Estimates for ideal, clean interfaces

With ML-estimated r²SCAN+rVV10, we obtain for VH$_2$ (111) deposited on Mg$_4$Nb$_2$O$_9$ (0001) (remark: this method failed a lab check: work of separation) a work of interfacial separation of 1.65 J/m². Calculations on monoclinic tungsten trioxide-structured WO$_3$ (001) covered by Mg (0001) with ML-estimated r²SCAN+rVV10 (remark: this method failed a lab check: a work of adhesion's change between two substrates) yield a work of separation (WoS) of 1.91 J/m². Calculations on Mg (10$\bar{1}$0) deposited on YSi (010) with ML-estimated r²SCAN+rVV10 yield a work of interfacial separation of 1.36 J/m². With ML-estimated r²SCAN+rVV10, we obtain for YAg (111) deposited on NiTe$_2$ (0001) a work of interfacial separation of 2.36 J/m². Calculations on Pm-3m TiRe(111) on I4/mmm TiH2(112) with ML-estimated r²SCAN+rVV10 yield a work of interfacial separation of 4.09 J/m². Calculations on Ta$_2$B (001) deposited on Ru (0001) with ML-estimated r²SCAN+rVV10 yield a work of interfacial separation of 5.5 J/m². Calculations on I4/mmm Gd2BiO2(001) on Fm-3m Co(111) with ML-estimated r²SCAN+rVV10 yield a work of interfacial separation of 2.72 J/m². With ML-estimated r²SCAN+rVV10, we obtain for GaSe (0001) [P6$_3$/mmc] deposited on t-ZrO$_2$ (101) a work of interfacial separation of 0.43 J/m². Calculations on P3221 CaIr2P2(10-10) on P42/mnm MnF2(110) with ML-estimated r²SCAN+rVV10 yield a work of interfacial separation of 1.17 J/m². With ML-estimated r²SCAN+rVV10, we obtain for V$_3$Ge (100) deposited on HgCdO$_2$ (100) (remark: this method failed a lab check: work of separation) a work of interfacial separation of 3.94 J/m². Calculations on Pm-3n V3Ge(111) on Pm-3m MgAg(100) with ML-estimated r²SCAN+rVV10 yield a work of interfacial separation of 2.57 J/m². Calculations on ScPd$_3$ (111) deposited on Y$_2$C (0001) with ML-estimated r²SCAN+rVV10 yield a work of interfacial separation of 3.14 J/m². Calculations on Pm (0001) deposited on DyH$_2$ (111) with ML-estimated r²SCAN+rVV10 yield a work of interfacial separation of 1.95 J/m². Calculations on Pd(001) on LiGaO2(010) (β-NaFeO2 structure) with ML-estimated r²SCAN+rVV10 (remark: this method failed a lab check: a work of adhesion's change between two substrates) yield a work of separation (WoS) of 1.49 J/m². Calculations on Co$_2$MnSi (110) deposited on KCuO$_2$ (110) with ML-estimated r²SCAN+rVV10 (remark: this method failed a lab check: work of separation) yield a work of interfacial separation of 1.03 J/m². With ML-estimated r²SCAN+rVV10, we obtain for Pd (100) deposited on Pd$_3$Sn (111) a work of interfacial separation of 3.22 J/m².